Estimated by a model fitted to DFT

monoclinic HfO2 [P21/c], Sr_Hf-Mn_i complex by ML-predicted HSE06 (remark: shallow levels aren't counted) => position of the -1/-2 level above the VBM 3.97 eV
4H-SiC, In substituting for Si and the Sb-on-Si substitution on neighbouring sites by ML-estimated HSE06 (remark: shallow levels aren't counted) => transition level above valence band (+1/0) 0.04 eV
alpha-Al2O3, nearest-neighbor pair of copper at an aluminum site and beryllium on the aluminum site by estimated HSE06 (remark: shallow levels aren't counted) => transition level for +2/+1 relative to the VBM 0.29 eV
wurtzite AlN, substitutional scandium on the aluminum sublattice beside calcium substituting for aluminum by ML-predicted HSE06 (remark: shallow levels aren't counted) => ε(+1/0) referenced to the valence band edge 0.51 eV
HfZrO4 [Pc], W on the Hf sublattice and the Cu-on-Hf substitution side by side, an ordered alloy by ML-predicted HSE06 (remark: shallow levels aren't counted) => -5/-6 level relative to the VBM 5.37 eV
α-quartz SiO2, Te_O-Li_i complex by ML-HSE06 (remark: shallow levels aren't counted) => ε(+1/-1) referenced to the valence band edge 6.05 eV
SiGe, ordered as zinc blende (the real alloy is random), Be on Ge's site next to a vacancy of Ge by ML-HSE06 (remark: shallow levels aren't counted) => transition level above valence band (0/-1) 0.13 eV
C [Fd-3m], nearest-neighbour configuration of the Si_C substitutional defect and one Zn atom in place of a host C atom by surrogate HSE06 (remark: shallow levels aren't counted) => location of ε(0/-1) above the valence band edge 3.78 eV